Machine-learning estimates, not calculations

Crystal; Symmetry; System; Theory; Migration barrier [eV]
Si2N2O (disilicon dinitride oxide); Cmc2_1, orthorhombic; diffusion of interstitial F, orthorhombic, 1+ charge state; surrogate r2SCAN; 1.38
ZnTe (zinc telluride); F-43m, cubic; diffusion of interstitial Pd, zinc-blende, 2+ charge state; surrogate HSE06; 0.65
NiSi (nickel monosilicide); Pnma, orthorhombic; diffusion of interstitial F, orthorhombic; ML-r2SCAN; 0.54
SiC (silicon carbide); P6_3mc, hexagonal; diffusion of interstitial Hf, 4H, 2+ charge state; surrogate r2SCAN; 2.31
ZrSiO4 (zirconium silicate); I4_1/amd, tetragonal; diffusion of interstitial S, zircon-type, neutral charge state; surrogate HSE06; 0.5
ZnS (zinc sulfide); F-43m, cubic; diffusion of interstitial Re, zinc-blende, neutral charge state; surrogate HSE06; 1.05
YF3 (yttrium fluoride); Pnma, orthorhombic; diffusion of interstitial Sb, orthorhombic, 5+ charge state; estimated r2SCAN; 2.48
AlAs; F-43m; N migration by the vacancy mechanism, zinc-blende, on As's site, paired with a vacancy of As, charge +1; estimated HSE06; 2.72
GaN (gallium nitride); P6_3mc, hexagonal; diffusion of interstitial F, wurtzite, 1+ charge state; surrogate r2SCAN; 1.78
Ge (germanium); Fd-3m, cubic; vacancy-mediated Te diffusion on the Ge sublattice, diamond-cubic, neutral charge state; ML-r2SCAN; 1.24
Sc2O3 (scandium oxide); Ia-3, cubic; diffusion of interstitial Mn, bixbyite, 3+ charge state; ML-estimated r2SCAN; 1.37
Ga2O3 (gallium oxide); C2/m, monoclinic; diffusion of interstitial H, β-phase, 1- charge state; ML-r2SCAN; 1.05
HfO2 (hafnium oxide); P2_1/c, monoclinic; diffusion of interstitial Y, monoclinic, 3+ charge state; estimated r2SCAN; 2.34
LiTaO3 (lithium tantalate); R3c, rhombohedral; diffusion of interstitial Co, rhombohedral, 1+ charge state; ML-HSE06; 1.46
SnO; P4/nmm; Mn migration by the interstitial mechanism, tetragonal, charge +3; ML-predicted HSE06; 0.65
CdTe; F-43m; F migration by the interstitial mechanism, zinc-blende, charge +1; ML-predicted r2SCAN; 0.75
BeO (beryllium oxide); P6_3mc, hexagonal; diffusion of interstitial Hf, wurtzite, 2+ charge state; estimated HSE06; 2.17
GaSb (gallium antimonide); F-43m, cubic; diffusion of interstitial Ca, zinc-blende, 2+ charge state; ML-estimated r2SCAN; 1.28
C; Fd-3m; Re migration by the vacancy mechanism, diamond-cubic, on C's site, paired with a vacancy of C, charge -1; ML-estimated r2SCAN; 7.7
LaAlO3 (lanthanum aluminate); R-3c, rhombohedral; diffusion of interstitial Si, rhombohedral, neutral charge state; ML-r2SCAN; 1.32
In2O3 (indium oxide); Ia-3, cubic; diffusion of interstitial Ga, bixbyite, 1+ charge state; surrogate HSE06; 1.1
CoSi2 (cobalt disilicide); Fm-3m, cubic; vacancy-mediated K diffusion on the Si sublattice, fluorite-type; ML-r2SCAN; 2.25
InP; F-43m; I migration by the interstitial mechanism, zinc-blende, charge -1; surrogate r2SCAN; 0.87
GeO2 (germanium dioxide); P4_2/mnm, tetragonal; diffusion of interstitial Br, rutile, 1+ charge state; ML-estimated HSE06; 0.7